ML-r2SCAN+rVV10 gives magnesium manganese telluride (MgMnTe2) (space group R3m) a hole effective mass of 1.20 m₀.

ML-r2SCAN with HSE06 band edges gives the Pd2Ga/Si(100) interface (remark: this method failed a lab check) an electron Schottky barrier of 0.61 eV.

ML-DFT-r2SCAN predicts that monocalcium aluminate (space group P6322) has an average linear thermal expansivity at T = 300 K of 6.5 ×10⁻⁶ K⁻¹.

ML-r2SCAN+rVV10 gives NaTl-type LiGa(100) with a B2 TbMg(110) overlayer (remark: this method failed a lab check) a separation work of 1.88 J/m2.

ML-DFT-HSE06 gives Se6SiTa6Te15Ti3 (space group P3m1) an estimated VBM–CBM gap of 0.00 eV.

ML-RPBE predicts that the (0 0 1) facet of uranium manganese silicide (UMn2Si2) (space group I4/mmm) has a DFT (RPBE) adsorption energy for N* of -1.67 eV.

ML-DFT-r2SCAN predicts that the Al–Hf exchange defect in hafnium aluminum carbide (HfAl4C4) (space group P-3m1) (charge: 0) has a close anti-site pair energy of 3.00 eV.

ML-r2SCAN+rVV10 predicts that amorphous 66.3SiO2–26.7CaO–7Al2O3 (mol%) (remark: a learned potential made the glass) has a formation energy of -3.13 eV atom⁻¹.

ML-DFT-HSE06 predicts that zinc gallium iridium oxide (ZnGaIrO6) (space group Cm) has an estimated VBM–CBM gap of 0.90 eV.

ML-DFT-r2SCAN gives lithium magnesium scandium fluoride (LiMgScF6) (space group P42nm) a r2SCAN high-frequency relative permittivity of 2.15.

ML-DFT-r2SCAN predicts that a neutral vacancy on the N sublattice (V_N) in CHf3LuN2Sc (space group I4/mmm) (N-rich limit) has a formation energy E_f of 4.53 eV.

ML-DFT-HSE06 predicts that a substitutional Cl impurity at the O site (Cl_O) in BaO8TeV2 (space group P21/c) (remark: further charges may be stable) has a transition level ε(+/0) measured from the VBM of 1.82 eV.

ML-DFT-HSE06 gives lithium mercury nitride (Li4HgN2) (space group R-3m) an estimated VBM–CBM gap of 1.81 eV.

ML-r2SCAN+rVV10 predicts that rubidium lanthanum cerium selenide (Rb4La3CeSe8) (space group P21) (temperature: 300) has an isotopically pure average lattice thermal conductivity at 300 K (r2SCAN, BTE) of 1.62 W/(m K).

ML-DFT-r2SCAN predicts that B6Cu4O12S (space group P21) has a hole effective mass of 11.0 m₀.

ML-r2SCAN with HSE06's shift gives amorphous 61Bi2O3–23La2O3–16Nb2O5 (mol%) (remark: a learned potential made the glass; this method failed a lab check) an estimated E_Tauc of 3.38 eV.

ML-r2SCAN+rVV10 with HSE06 band edges gives interstitial S in AgSbS3 (space group R-3) (in the growth that favours it most) (remark: further charges may be stable) a formation energy (E_F = E_g/2) of 1.03 eV.

ML-r2SCAN+U gives Hf3Mg7V4InO22 (space group P21) a formation energy per atom of -2.98 eV atom⁻¹.

ML-DFT-r2SCAN predicts that lanthanum yttrium tungsten nitride (La2YW3N9) (space group Pm) has a high-frequency relative permittivity of 9.6.

ML-r2SCAN+rVV10 gives a neutral vacancy on the Hf sublattice (V_Hf) in Hf3Na2S2SeTe7 (space group P21) (Hf-rich limit) a formation energy E_f of 5.33 eV.

ML-r2SCAN+rVV10 gives ML WSSe (S side down)/Au(110) an unrelaxed work of separation W_sep of 0.76 J/m2.

ML-DFT-r2SCAN predicts that the LaIr2/AlGaN2(10-10) interface has an interfacial energy γ of 1.26 J/m2.

ML-r2SCAN with HSE06's shift predicts that amorphous Sn60Zr26In14 oxide (remark: a learned potential made the glass; this method failed a lab check) has an estimated E_Tauc of 3.07 eV.

ML-r2SCAN with HSE06's shift gives amorphous As15Se55Te30 (remark: a learned potential made the glass; this method failed a lab check) an estimated E_Tauc of 0.94 eV.